ML-r²SCAN+rVV10 with HSE06 band edges gives a cubic Fe(100) contact to orthorhombic Ag2O3(110) (remark: this method failed a lab check) an n-type Schottky barrier height of 0.29 eV. ML-r²SCAN+rVV10 with HSE06 band edges predicts that an α2-Ti3Al(0001) contact to cubic BAs(100) (remark: this method failed a lab check) has an n-type Schottky barrier height of 1.11 eV. ML-r²SCAN+rVV10 with HSE06 band edges gives a cubic Ba3SnO(100) contact to tetragonal BaAl2Te4(100) (remark: this method failed a lab check) an n-type Schottky barrier height of 0.16 eV. ML-r²SCAN+rVV10 with HSE06 band edges gives a trigonal Ag2F(10-10) contact to cubic SrO(100) (remark: this method failed a lab check) an n-type Schottky barrier height of 3.21 eV. ML-r²SCAN+rVV10 with HSE06 band edges gives a hexagonal Pm(0001) contact to Rb3Sb(111) (Fm-3m), lattice match 2 (remark: this method failed a lab check; 4f levels left out) an n-type Schottky barrier height of 0.00 eV. ML-r²SCAN+rVV10 with HSE06 band edges gives a rhombohedral PdCoO2(01-12) contact to cubic NaBr(100) (remark: this method failed a lab check) an n-type Schottky barrier height of 2.66 eV. ML-r²SCAN+rVV10 with HSE06 band edges predicts that a CsCl-type NdZn(110) contact to cubic AlP(110) (remark: this method failed a lab check; 4f levels left out) has an n-type Schottky barrier height of 0.48 eV. ML-r²SCAN+rVV10 with HSE06 band edges predicts that a monoclinic ZrTe3(001) contact to orthorhombic SrHfO3(010) (remark: this method failed a lab check) has an n-type Schottky barrier height of 4.16 eV. ML-r²SCAN+rVV10 with HSE06 band edges predicts that a monoclinic TaSe3(001) contact to rhombohedral BaGeF6(11-20) (remark: this method failed a lab check) has an n-type Schottky barrier height of 3.23 eV. ML-r²SCAN+rVV10 with HSE06 band edges predicts that Pm-3m YZn(100) on P42/mnm MgF2(110), fit 2 (remark: this method failed a lab check) has an n-type Schottky barrier height of 1.88 eV. ML-r²SCAN+rVV10 with HSE06 band edges predicts that a tetragonal MnIr(110) contact to hexagonal ZnO(10-10) (remark: this method failed a lab check) has an n-type Schottky barrier height of 0.18 eV. ML-r²SCAN+rVV10 with HSE06 band edges gives a L21 Co2FeAl(100) contact to tetragonal Pr2O2Te(103) (remark: this method failed a lab check; 4f levels left out) an n-type Schottky barrier height of 0.82 eV. ML-r²SCAN+rVV10 with HSE06 band edges gives a rhombohedral Bi(01-12) contact to rock-salt MgO(100), lattice match 2 (remark: this method failed a lab check) an n-type Schottky barrier height of 4.16 eV. ML-r²SCAN+rVV10 with HSE06 band edges gives P-3m1 TiSe2(0001) on Fm-3m LiCl(100) (remark: this method failed a lab check) an n-type Schottky barrier height of 5.09 eV. ML-r²SCAN+rVV10 with HSE06 band edges gives a β-Mo2N(101) contact to rock-salt LiF(100) (remark: this method failed a lab check) an n-type Schottky barrier height of 4.61 eV. ML-r²SCAN+rVV10 with HSE06 band edges predicts that a cubic YMg(100) contact to orthorhombic GeSe(001) (remark: this method failed a lab check) has an n-type Schottky barrier height of 0.73 eV.